Estimates, from a fitted model

Each compound, then its ML-estimated band-gap energy [electron volts]
NbRbTe2O7 = 3.69
RbSn0.12Pb0.88I3 = 1.71
Ag2S0.7Mo0.3O4 = 3.23
La2Ti2S2O5 = 1.95
Ge0.1Pb0.9Se0.69S0.31 = 0.33
Rb2Nd2Sb2Se9 = 1.46
Na2HC3O3F3 = 4.74
Tl2CeAs2S7 = 1.85
K10Ge2O9 = 3.80
CsSnBr0.92Cl2.08 = 2.40
Ba2SeTe4 = 0.92
BaMo0.95W0.05O4 = 4.36
Al1.7Bi0.3Te3 = 1.23
Cs2Zr3HgSe8 [P212121] = 1.38
Co0.63Zn0.37O = 2.78
Cs6Ba4Ge3Te13Se2 = 1.31
GaV3.4Ta0.6Se8 = 0.23
InRbTe2 = 1.88
Cs4SbAs3Se7 = 1.60
BaSr2H6O6 = 5.70
GaNaAs2O7 = 4.85
Dy2Se2.25S0.75 = 2.06
Ga4NiZnSe8 = 1.86
NaSbTe0.2S1.8 = 1.53